Surrogate-model predictions

film of ZrTe3 (001) (P21/m) on CsCuO (010) (Cmcm); ML-r²SCAN+rVV10 (remark: this method failed a lab check: work of separation); work of separation 0.4 J/m^2
film of NbAs (001) (I41md) on AgScSe2 (10-10) (P-3m1); ML-r²SCAN+rVV10 (remark: this method failed a lab check: work of separation); work of separation 2.43 J/m^2